Formula, Space group, Case, Functional, Remark, Result
CaNi4Al3, Pmma, -, ML-r²SCAN, -, ΔE_f -0.5 eV/atom
YCoB₄W₂, Amm2, -, ML-r²SCAN, -, predicted band gap 0.0 eV
tungsten carbide (10-10) (P-6m2)/Ba₂OTe(001) (P4/nmm) interface, -, -, ML-r²SCAN+rVV10 with HSE06 band edges, this method failed a lab check, Schottky barrier height for electrons 1.6 eV
Cs₃HBr₂, P-3m1, -, ML-r²SCAN+rVV10, -, valence-band hole effective mass 10 m_e
gold cobalt telluride (AuCoTe₂), I-42d, -, ML-HSE06 with spin-orbit coupling, -, predicted band gap 0.1 eV
Ba₀.₅Sr₀.₅Hf₀.₅Sn₀.₅O₃/BaTi₀.₂₅Zr₀.₇₅O₃ heterojunction grown on LaInO₃(001), -, -, an ML model of a dielectric-dependent hybrid with spin–orbit coupling, this method failed a lab check, barrier height for holes going from Ba₀.₅Sr₀.₅Hf₀.₅Sn₀.₅O₃ to BaZr₀.₇₅Ti₀.₂₅O₃ -0.4 eV
HfTiIrCu, F-43m, -, ML-PBEsol, -, predicted band gap 0.0 eV
intermetallic V₂ReTc(1 1 0) slab, Fm-3m, -, ML-r²SCAN, -, WF 4.8 eV
magnesium zinc selenide (MgZnSe₂), I-42d, -, ML-r²SCAN and r²SCAN+rVV10, -, ion-clamped dielectric constant 5.2
Ba₂Ca(BO₃)₂, R-3m, T/K = 300, ML-r²SCAN, -, lattice thermal conductivity without isotope scattering 1.9 W/(m·K)
intermetallic La₂Sr₂Ti, C222, -, ML-r²SCAN, -, shear elastic modulus 11 GPa
"amorphous alumina–Ti₃Mn interface, interfacial oxygen 2 nm⁻²", -, -, ML-r²SCAN, a learned potential made the glass, unrelaxed work of separation 3.4 J/m^2
Sr₅SnHg₃P₃F₁₁(0 1 0) slab, P1, -, ML-r²SCAN, -, energy of hydrogen adsorption with the regularized-restored SCAN (r²SCAN) functional 0.1 eV
Y4ScAg3, Pmmm, (021) surface, ML-RPBE, -, E_ads of OH (RPBE) -2.3 eV
LiMg₆TlV₂O₁₀(2 4 -1) slab, C2/c, -, ML-r²SCAN, -, IP 2.3 eV
Pu₂PS, Pmn2₁, -, ML-r²SCAN+rVV10, -, free-carrier plasma frequency 1.1 eV
lutetium copper silver sulfide (Lu₂Cu₂Ag₆S₇), P2₁, -, "ML-r²SCAN+rVV10, quasi-harmonic to first order", -, r²SCAN orientation-averaged coefficient of linear thermal expansion at 300 K 15 ×10⁻⁶ K⁻¹
cubic Sm3ScO6, "Ia-3, no. 206", "Sc and Sm on each other's sites, charge: 0", ML-r²SCAN, -, ΔE for site exchange of a nearby atom pair -0.1 eV
AgMgPS4, Pna21, -, ML-r²SCAN, -, mean linear CTE at 300 K 12 ×10⁻⁶ K⁻¹
intermetallic ZrNbMn, Imma, -, ML-r²SCAN, -, ΔE_f -0.1 eV/atom
Ni(HSeO₃)₂, P2₁/c, -, ML-r²SCAN, -, valence-band hole effective mass 6 m_e
magnesium silicide (111) (Fm-3m)/dicalcium silicate (100) (Pnma) heterojunction, -, -, ML-r²SCAN+rVV10 with HSE06 band edges, -, barrier height for holes going from Mg₂Si to Ca₂SiO₄ 4.4 eV
aluminum niobium oxide (AlNbO₃), P-1, -, ML-r²SCAN, -, "isotopically pure average lattice thermal conductivity at 300 K (r2SCAN, BTE) 22 W/(m·K)"
"amorphous alumina–largely disordered LaPt interface, interfacial oxygen 4.5 nm⁻²", -, -, ML-r²SCAN, a learned potential made the glass; this method failed a lab check, eWF 3.4 eV
"F-43m BP(110) on C2/m SrBi2O4(100), fit 2", -, -, ML-r²SCAN+rVV10, this method failed a lab check, work of separation per unit area 0.4 J/m^2
thorium disulphide, Pnma, -, ML-r²SCAN, -, ion-clamped dielectric constant (r²SCAN) 8
BaSnO3/La0.5Y0.5ScO3 on BaZr0.75Sn0.25O3(001), -, -, an ML model of a dielectric-dependent hybrid with spin–orbit coupling, this method failed a lab check, barrier height for holes going from BaSnO₃ to La₀.₅Y₀.₅ScO₃ -0.4 eV
lithium neodymium germanide (LiNd₄Ge₄), R-3, (10-17) slab, ML-RPBE, -, surface energy per unit area 0.8 J/m^2
Li₁₆CdGa₁₅Se₁₆S₁₅At, P1, -, ML-HSEsol, -, predicted band gap 3.2 eV
MgY4Rh5, P4/mmm, -, ML-r²SCAN, -, predicted band gap 0.0 eV
Al₀.₈₇₅In₀.₁₂₅As/Ga₀.₅₆₂₅Al₀.₄₃₇₅As heterojunction grown on GaP(001), -, -, ML-HSE06 with spin–orbit coupling, this method failed a lab check, barrier height for holes going from In₀.₁₂₅Al₀.₈₇₅As to Al₀.₄₃₇₅Ga₀.₅₆₂₅As -0.2 eV
amorphous zirconia–Mn₃Ir interface, -, -, ML-r²SCAN, a learned potential made the glass, unrelaxed work of separation 2.7 J/m^2